Estimates, from a fitted model

ML-estimated band gap [eV]:
Ga<sub>0.9</sub>Hg<sub>0.04</sub>Sb<sub>0.96</sub>Te<sub>0.1</sub>, 0.65
DyPdSb, 0.20
Ga2Se0.5Te2.5 [F-43m], 1.15
NdS<sub>3</sub>Y, 2.30
CuLaSrTe<sub>3</sub>, 1.48
V<sub>3</sub>Ba<sub>3</sub>O<sub>10</sub>F, 3.25
AsCu<sub>3</sub>O<sub>4</sub>, 1.29
CuPdC<sub>4</sub>N<sub>4</sub>, 3.42
YTiAgS4, 1.03
AgRbSiSe<sub>3</sub>, 2.31
Mg<sub>3</sub>N<sub>1.95</sub>O<sub>0.05</sub>, 3.01
Ca<sub>2</sub>V<sub>4</sub>Te<sub>3</sub>O<sub>18</sub>, 2.58
CdSiAg2O4, 2.38
Eu<sub>2</sub>Cd<sub>4</sub>Sb<sub>6</sub>Zn<sub>3</sub>, 0.39
CeY<sub>3</sub>S<sub>5.85</sub>Se<sub>0.15</sub>, 1.68
TaYSr<sub>2</sub>Se<sub>6</sub>, 1.21
Sn2Zn5P4As2, 0.97
BaCs<sub>2</sub>HfSe<sub>4</sub>, 2.91
Li<sub>2</sub>SrGeSe<sub>4</sub>, 2.54
dysprosium(III) selenide, 1.82
CuO<sub>0.05</sub>C<sub>0.95</sub>SNI<sub>0.01</sub>, 3.75
ReAgS<sub>0.75</sub>O<sub>3.25</sub>, 2.44
Se0.89Te0.11, 1.62
In<sub>0.4</sub>Ga<sub>0.47</sub>As<sub>0.53</sub>P<sub>0.6</sub>, 1.28